ML estimates for materials that may not exist (not calculations).

We ran ML-r2SCAN on Cr3CdGaHgSe8 (space group P3, no. 143) and found that its estimated change in the smallest direct energy gap per unit volumetric strain is -1.07 eV. When Cs3SbSe4 (space group R3c) is calculated with ML-r²SCAN+rVV10, the estimated change in the smallest direct energy gap per unit volumetric strain is -0.07 eV. When Be2(BO3)I (space group R-3c, no. 167) is calculated with ML-r²SCAN+U, the estimated change in the smallest direct energy gap per unit volumetric strain is -0.45 eV. We ran ML-r2SCAN on BaRhF5 (space group P-31c, no. 163) and found that its estimated change in the smallest direct energy gap per unit volumetric strain is -1.26 eV. We ran ML-r2SCAN on LaReTc3O11 (space group C2) and found that its estimated change in the smallest direct energy gap per unit volumetric strain is 0.67 eV. We ran ML-r2SCAN on CsN3 (space group I4/mcm) and found that its estimated change in the smallest direct energy gap per unit volumetric strain is -0.43 eV. We ran ML-r2SCAN on MnSrP2O7 (space group Pnma, no. 62) and found that its estimated change in the smallest direct energy gap per unit volumetric strain is 0.30 eV. We ran ML-r²SCAN+U on CoTiV4O12 (space group C2, no. 5) and found that its estimated change in the smallest direct energy gap per unit volumetric strain is 0.46 eV. When N12H12IP (space group C2/m, no. 12) is calculated with ML-r²SCAN+rVV10, the estimated change in the smallest direct energy gap per unit volumetric strain is -0.29 eV. When CaRh2Se4 (space group Pnma, no. 62) is calculated with ML-r2SCAN, the estimated change in the smallest direct energy gap per unit volumetric strain is -0.36 eV. We ran ML-r2SCAN on BaAg(SO3)2 (space group C2/c, no. 15) and found that its estimated change in the smallest direct energy gap per unit volumetric strain is -0.21 eV. When Ca2Mg2CoRh3O10 (space group P6_3/m, no. 176) is calculated with ML-r2SCAN, the estimated change in the smallest direct energy gap per unit volumetric strain is -0.73 eV. When Mn2Ni4TeWO12 (space group C2/c) is calculated with ML-r²SCAN+U, the estimated change in the smallest direct energy gap per unit volumetric strain is 2.35 eV. We ran ML-r2SCAN on Li4ThAu3Se4S3 (space group P1, no. 1) and found that its estimated change in the smallest direct energy gap per unit volumetric strain is 1.70 eV. We ran ML-r²SCAN+rVV10 on Rb2AgTaSe4 (space group Fddd, no. 70) and found that its estimated change in the smallest direct energy gap per unit volumetric strain is 0.22 eV. We ran ML-r2SCAN on strontium cerium oxide (space group R-3c, no. 167) and found that its estimated change in the smallest direct energy gap per unit volumetric strain is -1.78 eV.